Machine-learning estimates, not calculations

BeO (P63mc), Ti migration by the interstitial mechanism, wurtzite, charge +4 | ML-HSE06 | migration barrier 2.45 eV
antiferrodistortive SrTiO3, complex of a Hf dopant on a Ti site and a Fe dopant on a Ti site | ML-estimated HSE06 (remark: shallow levels aren't counted) | E(2+/+) - E_VBM 0.43 eV
wurtzite GaN, complex of interstitial Co and a Te dopant on a N site | surrogate HSE06 | pair binding energy (positive means attraction) for neutral defects -0.24 eV
LiTaO3 (R3c), vanadium migration by the interstitial mechanism, rhombohedral, charge +5 | estimated r2SCAN | migration barrier 3.16 eV
anatase TiO2 (I41/amd), Fe on Ti's site next to interstitial Fe | ML-estimated HSE06 (remark: shallow levels aren't counted) | acceptor ionization energy (0/−) 3.35 eV
monoclinic InGaZnO4 (P2/m), complex of a Li dopant on a Ga site and a Cd dopant on an In site, an ordered alloy | surrogate HSE06 | pair binding energy (positive means attraction) for (Cd_In-Li_Ga) (q = -2) from Cd_In (q = -1) + Li_Ga (q = -1) -0.12 eV
alpha-Al2O3, complex of interstitial vanadium and a Mo dopant on an Al site | estimated HSE06 (remark: shallow levels aren't counted) | acceptor ionization energy (0/−) 6.41 eV
c-In2O3, complex of interstitial Na and a Mo dopant on an In site | surrogate HSE06 (remark: shallow levels aren't counted) | E_CBM - E(3+/2+) 0.62 eV
wurtzite AlN, complex of an Al monovacancy and an As dopant on an Al site | ML-HSE06 | pair binding energy (positive means attraction) for (As_Al-V_Al) (q = -1) from As_Al (q = +2) + V_Al (q = -3) 3.54 eV
3C-SiC (F-43m), Cl on Si's site next to Fe on Si's site | estimated HSE06 | pair binding energy (positive means attraction) for (Cl_Si-Fe_Si) (q = +1) from Cl_Si (q = +1) + Fe_Si (q = 0) 0.46 eV
orthorhombic HfO2 (Pca2_1), complex of a S dopant on an O site and a Be dopant on a Hf site | ML-HSE06 | pair binding energy (positive means attraction) for (Be_Hf-S_O) (q = 0) from Be_Hf (q = -2) + S_O (q = +2) 2.86 eV
zincblende AlAs, migration of the Mo_Al–V_Al pair, 2- charge state | ML-estimated HSE06 | migration barrier 2.22 eV
zincblende BAs, complex of interstitial Co and an Al dopant on a B site | surrogate HSE06 (remark: shallow levels aren't counted) | E(+/0) - E_VBM 1.56 eV
alpha-quartz SiO2, complex of interstitial F and a Re dopant on a Si site | ML-predicted HSE06 | pair binding energy (positive means attraction) for (Re_Si-F_i) (q = 0) from Re_Si (q = +1) + F_i (q = -1) 1.92 eV
sinoite (Si2N2O), complex of Si on the O site and Si on the O site | ML-estimated HSE06 | pair binding energy (positive means attraction) for (Si_O-Si_O) (q = -1) from Si_O (q = -1) + Si_O (q = 0) 2.61 eV
zinc-blende GaAs (F-43m), In on Ga's site next to Zr on Ga's site | ML-estimated HSE06 | pair binding energy (positive means attraction) for p-type limit, EF = Ev 0 eV